The standard ML-estimated bandgap of CaSr2P2 (P21/c) is 2.1 eV.

By comparison, the ML-estimated bandgap of In0.2Ga0.8Sb is 0.54 eV.